Q: What does ML-r²SCAN give for triclinic Rb3TaMn2O8 [P1]?
A: The G is 24.7 GPa.

Task: estimate the ML-r²SCAN result for monoclinic Zr2AgGa2 [C2/m].
Answer: G 61 GPa